Surrogate-model predictions:

ML-r²SCAN+rVV10 gives YGaSb$_2$ (I$\bar{4}$2d, tetragonal) a shear modulus of 17.7 GPa.

an ML model of the study of adsorption in HSE06+D4 (starting from r²SCAN+rVV10's structures) gives a (010)-oriented Ag$_9$Sb$_3$Te$_8$Se$_4$ surface (P2/c, monoclinic) a HSE06+D4 adsorption energy of oxygen of 1.87 eV.

ML-r²SCAN with HSE06's shift gives non-crystalline Sn$_{19.7}$Hf$_8$Ge$_{5.7}$O$_{66.7}$ (remark: a learned potential made the glass; this method failed a lab check) a predicted optical gap E$_{opt}$ from Tauc extrapolation of 3.08 eV.

ML-r²SCAN predicts that BaHg (Cmcm, orthorhombic) has a plasma frequency of 3.20 eV.

ML-r²SCAN gives YRhO$_3$ (Pm$\bar{3}$m, cubic) a static dielectric constant κ of 52.2.

ML-r²SCAN gives Ce3NiPd2 (P4/mmm) a B$_0$ of 73 GPa.

an ML model of a dielectric-dependent hybrid + spin-orbit coupling gives the β-AlGa$_{0.75}$In$_{0.25}$O$_3$–β-In$_{0.5}$Al$_{0.5}$GaO$_3$ heterointerface, (001) orientation, at the in-plane lattice constant of β-Ga$_2$O$_3$ (remark: this method failed a lab check) an E$_v$(β-AlIn$_{0.25}$Ga$_{0.75}$O$_3$) - E$_v$(β-Al$_{0.5}$In$_{0.5}$GaO$_3$) of -0.36 eV.

ML-r²SCAN with HSE06 band edges gives the point defect Cs$_\text{P}$ in CsNaZn$_2$P$_2$ (P$\bar{3}$m1, trigonal) (remark: further charges may be stable) a transition level ε(1+/0) measured from the VBM of 0.71 eV.

ML-r²SCAN+rVV10 predicts that TaTe$_2$(20$\bar{1}$) (C2/m)/Ba$_4$As$_2$O(001) (I4/mmm) (remark: this method failed a lab check) has an interface separation energy of 0.59 J m⁻².

ML-r²SCAN+rVV10 predicts that non-crystalline Si$_{17.3}$Ge$_{10.7}$B$_{8.8}$O$_{51.2}$N$_{12}$ (remark: a learned potential made the glass) has a mass density (ρ) of 2.80 g/cm³.

ML-r²SCAN+rVV10 gives GdBi4AlGe6Te15 (P3) a ΔE$_f$ of -0.29 eV atom⁻¹.

ML-HSE06 gives amorphous Al71Mg18Si11 oxide (remark: a learned potential made the glass) a predicted electronic gap counting tail states of 5.12 eV.

ML-r²SCAN+rVV10 with HSE06 band edges gives the lithiophosphate-structured Li$_3$PO$_4$(110)–CuPd(110) interface an n-type Schottky barrier height of 4.96 eV.

ML-r²SCAN+rVV10 predicts that non-crystalline Zn$_{33.9}$Ta$_{9.6}$O$_{53.7}$N$_{2.8}$ (remark: a learned potential made the glass) has an energy of formation of -1.98 eV atom⁻¹.

ML-r²SCAN+rVV10 gives a bilayer of TaOBr$_2$ (remark: this method failed a lab check) a separation work of 0.234 J m⁻².

ML-r²SCAN gives amorphous P17Sn21In62 (remark: a learned potential made the glass) an ε$_s$ of 28.3.

ML-r²SCAN+rVV10 with HSE06 band edges predicts that F vacancy in ScOF (Pmmn) (remark: further charges may be stable) has a transition level ε(1+/0) measured from the VBM of 4.84 eV.

ML-RPBE gives a (111)-oriented YAl$_4$Ag surface (F$\bar{4}$3m, cubic) an OH adsorption energy (RPBE) of -1.26 eV.

ML-r²SCAN and r²SCAN+rVV10 predicts that K$_2$NbHg$_4$I$_5$Br$_{10}$ (P2$_1$/m, monoclinic) has a static dielectric constant κ of 12.1.

ML-r²SCAN+U predicts that PaCrInGeO6 (R-3m) has a ΔE$_f$ of -2.42 eV atom⁻¹.

ML-r²SCAN gives MgAlVO$_4$ (P4$_1$22, tetragonal) an ε$_∞$ (r2SCAN) of 3.94.

ML-r²SCAN gives a (100)-oriented SrV$_2$O$_6$ surface (C2/m, monoclinic) (from the bulk band edges) an IP of 8.65 eV.

ML-r²SCAN gives In2Hf2O7 (Fd-3m) (remark: without LO-TO splitting) a highest Γ-point phonon frequency of 802 cm⁻¹.

ML-r²SCAN gives Er2Pt on 4H-SiC(0001) an energy per unit interface area of 1.28 J m⁻².

ML-r²SCAN gives SrFeIrAs2 (I-4m2) a plasma frequency of 2.10 eV.

ML-r²SCAN+rVV10 gives non-crystalline TiTeSe (atomic ratio Ti:Te:Se = 61:11:28) (remark: a learned potential made the glass) a modulus of elasticity of 84 GPa.

ML-r²SCAN gives Lu$_2$Zr$_7$Ti$_7$Cu$_{14}$Au (I4/mmm, tetragonal) a shear modulus of 46.5 GPa.

ML-r²SCAN gives CaCu$_2$Zn$_9$ (Pmmm, orthorhombic) a shear modulus of 45.7 GPa.

ML-r²SCAN+rVV10 predicts that a (201)-oriented Tl$_2$ZrO$_3$ surface (Pnma, orthorhombic) has a surface energy per unit area of 0.42 J m⁻².

ML-r²SCAN+rVV10 with HSE06 band edges gives the HfB$_2$(11$\bar{2}$0) (P6/mmm)/BaTiO$_3$(210) (P4mm) interface (remark: this method failed a lab check) an n-type Schottky barrier height of 0.23 eV.

ML-HSE06 predicts that the point defect W$_\text{Sn}$ in SnSe$_2$ (Ibam, orthorhombic) (remark: further charges may be stable) has a transition level ε(0/1-) measured from the VBM of 1.71 eV.

ML-r²SCAN gives YPdSb (P4/nmm) (remark: without LO-TO splitting) a highest Γ-point phonon frequency of 178 cm⁻¹.